Machine-learning estimates for materials that may not exist (not calculations).

- OsHf gate on ZrO$_{2}$, interfacial oxygen 4.5 nm⁻²: ML-DFT (r2SCAN) (remark: a learned potential made the glass) rigid work of separation 4.37 J/m²
- CdAg$_{2}$SiTe$_{4}$(01$\bar{1}$5) slab (#146): an ML model of the study of adsorption in HSE06+D4 (starting from r2SCAN+rVV10's structures) HSE06+D4 adsorption energy of oxygen 0.39 eV
- monolayer BiOBr on Ti3C2Cl2: ML-r2SCAN+rVV10 with HSE06 band edges (remark: this method failed a lab check) n-type Schottky barrier -0.15 eV
- Os(10$\bar{1}$0) contact to monolayer PtTe$_{2}$: ML-r2SCAN+rVV10 unrelaxed W$_{sep}$ 2.29 J/m²
- Au$_{4}$Ni$_{24}$FeAl$_{3}$ (#47): ML-DFT (r2SCAN) K$_{0}$ 199 GPa
- SnNi$_{5}$Al$_{4}$B$_{3}$ (#160): ML-hybrid DFT (HSE06) predicted bandgap energy 0.00 eV
- La$_{6}$Ge$_{3}$S$_{2}$ (#148): ML-DFT (r2SCAN) rigidity modulus 29.8 GPa
- non-crystalline Al$_{2}$O$_{3}$-Nb$_{2}$O$_{5}$ (molar ratio 64:36): ML-DFT (r2SCAN) (remark: a learned potential made the glass) static k value 13.3
- non-crystalline Y$_{0.54}$Te$_{0.39}$Ti$_{0.07}$O$_{1.37}$N$_{0.24}$: an ML model of a learned potential mass density 4.99 g/cm³
- GaBi8P3Pt8 (P4/mmm): ML-DFT (r2SCAN) ω$_{p}$ 4.24 eV
- BiHgP (#156): ML-DFT (r2SCAN) ω$_{p}$ 5.16 eV
- non-crystalline Ta$_{2}$O$_{5}$-Y$_{2}$O$_{3}$ (molar ratio 80:20): ML-r2SCAN with HSE06's shift (remark: a learned potential made the glass; this method failed a lab check) predicted Tauc band gap 4.74 eV
- YbInP$_{3}$O$_{9}$ (#188): ML-hybrid DFT (HSE06) predicted bandgap energy 1.42 eV
- C$_{14}$H$_{15}$N$_{5}$O (#6): ML-r2SCAN+rVV10 formation energy per atom -0.05 eV/atom
- Ac2O2(CN2) (Cmce): ML-DFT (r2SCAN) formation energy per atom -2.29 eV/atom
- non-crystalline Al$_{2}$O$_{3}$-SiO$_{2}$-SrO (molar ratio 34.2:36.2:29.5): ML-hybrid DFT (HSE06) (remark: a learned potential made the glass) predicted band gap including tail states 5.30 eV